1. CuZn(110)/NiSi₂(110) (fluorite type) interface: ML-r2SCAN+rVV10 interface spacing 2.03 Å